These calculated values have been blurred a little, so none is exact

Crystal, System, Theory, Remark, Pair binding energy (Mg_Hf(0) + Nb_Hf(+1) → Mg_Hf–Nb_Hf(+1)) [eV]
monoclinic HfO2, nearest-neighbour configuration of the Mg-on-Hf substitution and substitutional Nb on the Hf site, approximate HSE06, the host may rearrange around Mg_Hf–Nb_Hf(+1), 0.37